Machine-learning estimates, not calculations

wurtzite ZnO, C on O's site next to a vacancy of O by surrogate HSE06 => fixed-charge binding energy for C_O(+2) + v_O(+2) → C_O–v_O(+4) -1.16 eV
Ge (space group Fd-3m), interstitially diffusing Mn in charge state 0, diamond-cubic by ML-r2SCAN => migration barrier 0.34 eV
α-Al2O3, complex of F substituting for O and a Fe_Al substitution by surrogate HSE06 (remark: shallow levels aren't counted) => +3/+2 ionization level above the VBM 0.03 eV
monoclinic ZrO2, interstitial N atom as a nearest neighbour of one Fe atom in an interstitial position by ML-HSE06 => Fermi-level-dependent binding energy at the host's own trapped hole's level -1.17 eV